Values estimated by a neural network for known or invented materials:

Task: estimate the ML-r2SCAN result for Al2SnSe (I-42d).
Answer: effective mass of a hole (m*$_h$) 0.68 mₑ

Q: What does ML-r2SCAN give for Ba2InNpS6 (P21/c)?
A: The shear modulus of elasticity is 24.7 GPa.

Q: What does ML-r2SCAN and PBEsol+U give for Y$_5$Ru$_2$O$_{12}$ (C2/m, No. 12)?
A: The ε$_s$ is 17.3.

Task: estimate the ML-r2SCAN on a learned potential's paths result for Ca migration by the interstitial mechanism in CaZrTiO5 (P-1) (charge: 2, path: the easiest).
Answer: E$_{mig}$ 0.75 eV

Q: What does ML-r2SCAN with HSE06 band edges give for Si(111) covered by TiNi, with In segregation (remark: this method failed a lab check)?
A: The n-type barrier height is 0.38 eV.

Q: What does ML-r2SCAN give for tetragonal Cu2ZnGeS4 (I-4) (at a temperature of 300 K)?
A: The lattice thermal conductivity κ$_{pure}$ of isotopically pure material is 8.6 W m-1 K-1.

Task: estimate the ML-r2SCAN+rVV10 result for Ti$_3$MnSe$_8$ (R$\bar{3}$m, No. 166).
Answer: free-carrier plasma frequency 1.50 eV

Q: What does ML-r2SCAN give for the (40$\bar{4}$1) face of ScTi$_6$Cu$_7$ (R$\bar{3}$, No. 148)?
A: The work function is 3.75 eV.

Task: estimate the ML-HSE06 result for RbTlGa$_2$F$_8$ (I$\bar{4}$, No. 82).
Answer: estimated band gap 6.22 eV

Q: What does ML-r2SCAN+U give for NaBiFeTaO$_6$ (R3, No. 146)?
A: The effective mass of a hole (m*$_h$) is 4.0 mₑ.

Q: What does ML-r2SCAN give for CaLaCu$_3$ (Cmcm, No. 63)?
A: The free-carrier plasma frequency is 3.83 eV.

Task: estimate the ML-r2SCANh result for Sb2Te5 (C2/m).
Answer: electronic dielectric constant 15.3

Task: estimate the ML-HSE06 result for the (001) face of AgScCr$_2$O$_8$ (I$\bar{4}$m2, No. 119) (from the bulk band edges).
Answer: ionization potential 7.67 eV

Q: What does ML-r2SCAN+rVV10 give for Ag2GeS4Zn (I-4) (temperature: 300)?
A: The mean κ$_{lat}$ at 300 K with no phonon–isotope scattering (r2SCAN phonon BTE) is 0.65 W m-1 K-1.

Q: What does ML-r2SCAN+rVV10 give for the TiO2-terminated SrTiO$_3$(001) (cubic perovskite type)–V(110) interface (remark: this method failed a lab check)?
A: The work of separation is 2.98 J/m^2.

Q: What does ML-r2SCAN with HSE06 band edges give for C$_{As}$ in B$_{12}$Mo$_4$As$_{15}$P$_5$ (P2$_1$, No. 4) (in the growth environment that most promotes this defect) (remark: further charges may be stable)?
A: The defect formation energy at mid-gap is 1.89 eV.